Estimated by a model fitted to DFT

We ran ML-HSE06 on Ba on Zr's site next to interstitial Li in monoclinic ZrO2 (remark: shallow levels aren't counted) and found that its charge transition level (+1/-1) below the conduction band minimum is 3.75 eV.
When the B_Al-Zr_Al complex in alpha-Al2O3 is calculated with ML-HSE06 (remark: shallow levels aren't counted), the ε(0/-1) measured down from the conduction band edge is 1.77 eV.
We ran estimated HSE06 on the nearest-neighbour configuration of substitutional Hf on the Ga site and one Mn atom in place of a host Ga atom in wurtzite GaN (remark: shallow levels aren't counted) and found that its CBM-referenced depth of ε(+2/+1) is 2.79 eV.
When F at a site normally held by O in the first coordination shell of Na at a site normally held by Zr in HfZrO4 (Pc) (an ordered alloy) is calculated with surrogate HSE06 (remark: shallow levels aren't counted), the energy of the 0/-2 transition below the conduction band bottom is 4.12 eV.
When the nearest-neighbour configuration of an interstitial Cu atom and a single Hf vacancy in monoclinic HfO2 (P21/c) is calculated with ML-estimated HSE06 (remark: shallow levels aren't counted), the -1/-2 thermodynamic level below the CBM is 3.79 eV.
When Re on Sc's site next to a vacancy of Sc in cubic Sc2O3 (Ia-3) is calculated with surrogate HSE06 (remark: shallow levels aren't counted), the E_C − ε(-2/-3) is 0.7 eV.
We ran surrogate HSE06 on Ca on Al's site next to interstitial C in wurtzite AlN (remark: shallow levels aren't counted) and found that its transition level below conduction band (0/-1) is 2.69 eV.